Estimated by a model fitted to DFT

Q: What does ML-estimated HSE06 give for a nearest-neighbor pair of substitutional Pd on the Si sublattice and Ga at a Si site in Si-I (remark: shallow levels aren't counted)?
A: The ε(0/-1) referenced to the valence band edge is 0.78 eV.

Task: estimate the surrogate HSE06 result for a Re_Zr substitution beside a Na_Zr substitution in Hf0.5Zr0.5O2 in hafnia's polar orthorhombic form, with Hf and Zr in alternate (001) planes (remark: shallow levels aren't counted).
Answer: ε(+2/0) referenced to the valence band edge 1.08 eV

Task: estimate the ML-predicted HSE06 result for substitutional Ba on the Zr sublattice beside B substituting for Si in zircon-type ZrSiO4 (remark: shallow levels aren't counted).
Answer: energy of the -1/-2 transition above the valence band top 2.25 eV

Task: estimate the estimated HSE06 result for selenium substituting for oxygen paired with a Ta_Ga substitution in β-Ga2O3 (C2/m) (remark: shallow levels aren't counted).
Answer: position of the +4/+2 level above the VBM 0.92 eV

Q: What does surrogate HSE06 give for the C_Se-Zr_Zn pair in zinc-blende ZnSe (remark: shallow levels aren't counted)?
A: The E(+1/0) − E_VBM is 0.29 eV.

Task: estimate the ML-estimated HSE06 result for a complex of niobium at a hafnium site and tantalum replacing a hafnium atom in polar orthorhombic HfO2 (Pca21) (remark: shallow levels aren't counted).
Answer: transition level above valence band (+1/0) 4.31 eV

Q: What does ML-estimated HSE06 give for the nearest-neighbour pair of the P_Al substitutional defect and substitutional S on the O site in rhombohedral LaAlO3 (remark: shallow levels aren't counted)?
A: The transition level above valence band (0/-1) is 5.28 eV.

Q: What does estimated HSE06 give for a complex of substitutional silicon on the lanthanum sublattice and a Si_O substitution in hexagonal La2O3 (remark: shallow levels aren't counted)?
A: The -1/-3 ionization level above the VBM is 4.97 eV.

Q: What does surrogate HSE06 give for a nearest-neighbor pair of N in place of one O atom and B on the Ti site in rutile TiO2 (remark: shallow levels aren't counted)?
A: The thermodynamic charge transition level (+6/+4) from the valence band is 0.68 eV.

Q: What does surrogate HSE06 give for a single Ga vacancy adjacent to Re at a site normally held by Zn in InGaZnO4 (P2/m) (an ordered alloy) (remark: shallow levels aren't counted)?
A: The ε(+1/0) referenced to the valence band edge is 1.74 eV.

Task: estimate the ML-estimated HSE06 result for W on Cu's site next to a vacancy of O in cuprite (Cu2O) (remark: shallow levels aren't counted).
Answer: transition level for 0/-1 relative to the VBM 1.87 eV

Q: What does surrogate HSE06 give for Mo substituting for Ga paired with interstitial Li in wurtzite GaN (P63mc) (remark: shallow levels aren't counted)?
A: The transition level above valence band (+2/+1) is 1.98 eV.

Q: What does ML-predicted HSE06 give for a Si atom occupying a Mo site beside Be in place of one Mo atom in bulk 2H-MoS2 (remark: shallow levels aren't counted)?
A: The (0/-1) level measured from the valence band maximum is 0.31 eV.

Q: What does estimated HSE give for a defect pair of a Mn interstitial and a vanadium interstitial in wurtzite aluminium nitride (P6<sub>3</sub>mc) (remark: shallow levels aren't counted)?
A: The transition level ε(2+/3+) measured from the VBM is 1.75 eV.

Q: What does ML-HSE06 give for an extra Na atom between lattice sites and Ti at a site normally held by Si on neighbouring sites in 4H-SiC (remark: shallow levels aren't counted)?
A: The transition level for +1/0 relative to the VBM is 2.44 eV.

Task: estimate the ML-estimated HSE06 result for a single F interstitial as a nearest neighbour of a single Na atom replacing Si in α-quartz SiO2 (remark: shallow levels aren't counted).
Answer: +1/0 charge-state transition energy above the VBM 1.27 eV

Task: estimate the ML-HSE06 result for the Cu_Zn-Sr_Zn pair in wurtzite ZnO (remark: shallow levels aren't counted).
Answer: thermodynamic charge transition level (+1/0) from the valence band 0.23 eV

Task: estimate the surrogate HSE06 result for the nearest-neighbour configuration of the Pt_Ge substitutional defect and the Al_Ge substitutional defect in diamond-cubic Ge (Fd-3m) (remark: shallow levels aren't counted).
Answer: 0/-1 thermodynamic level (from VBM) 0.26 eV

Q: What does estimated HSE06 give for Sn occupying one Al site in the first coordination shell of Ta at a site normally held by Al in sapphire (Al2O3) (remark: shallow levels aren't counted)?
A: The ε(-2/-3) − E_V is 7.7 eV.

Task: estimate the estimated HSE06 result for the O_i defect with Sn substituting for Ge as its nearest neighbour in rutile GeO2 (remark: shallow levels aren't counted).
Answer: ε(0/-2) above the valence band maximum 2.93 eV

Task: estimate the surrogate HSE06 result for interstitial Fe next to interstitial Fe in 2H-WS2 (P63/mmc) (remark: shallow levels aren't counted).
Answer: transition level above valence band (+1/0) 1.26 eV

Task: estimate the ML-estimated HSE06 result for the 1NN complex of one Cl atom in place of a host O atom with one Al atom in place of a host Y atom in bixbyite Y2O3 (remark: shallow levels aren't counted).
Answer: energy of the +3/+1 transition above the valence band top 0.52 eV

Task: estimate the estimated HSE06 result for O on the F sublattice and a vacant F site side by side in CaF2 (Fm-3m) (remark: shallow levels aren't counted).
Answer: transition level for -1/-2 relative to the VBM 9.22 eV

Q: What does ML-predicted HSE06 give for a Sb_Si substitution next to a tantalum atom occupying a silicon site in hafnon, HfSiO4 (remark: shallow levels aren't counted)?
A: The transition level above valence band (0/-1) is 5.68 eV.

Task: estimate the surrogate HSE06 result for Mn on Ge's site next to a vacancy of Si in SiGe, ordered as zinc blende (the real alloy is random) (remark: shallow levels aren't counted).
Answer: location of ε(-1/-2) above the valence band edge 0.83 eV

Q: What does surrogate HSE06 give for the Li_Ce-Sb_Ce complex in ceria (CeO2) (Fm-3m) (remark: shallow levels aren't counted)?
A: The -2/-4 level relative to the VBM is 3.22 eV.

Task: estimate the ML-HSE06 result for the Ge_Zr-Si_O complex in monoclinic ZrO2 (remark: shallow levels aren't counted).
Answer: thermodynamic +2/0 level above the valence band 3.26 eV

Q: What does ML-predicted HSE06 give for the first-neighbour pair formed by the Mn interstitial and O on the As sublattice in zinc-blende GaAs (remark: shallow levels aren't counted)?
A: The energy of the +2/+1 transition above the valence band top is 0.26 eV.

Q: What does ML-predicted HSE06 give for the Sn_B substitutional defect with one C atom in place of a host B atom as its nearest neighbour in bulk hexagonal BN (remark: shallow levels aren't counted)?
A: The +2/0 charge-state transition energy above the VBM is 2.32 eV.

Q: What does surrogate HSE06 give for In on the Si sublattice paired with Al on the Si sublattice at nearest-neighbour distance in Si2N2O (Cmc21) (remark: shallow levels aren't counted)?
A: The transition level above valence band (-1/-2) is 2.01 eV.

Task: estimate the surrogate HSE06 result for Cu on Sc's site next to interstitial Cu in bixbyite Sc2O3 (remark: shallow levels aren't counted).
Answer: location of ε(+2/+1) above the valence band edge 0.91 eV

Task: estimate the ML-predicted HSE06 result for the nearest-neighbour configuration of B substituting for Mg and Zn substituting for Mg in MgO (Fm-3m) (remark: shallow levels aren't counted).
Answer: 0/-1 ionization level above the VBM 5.94 eV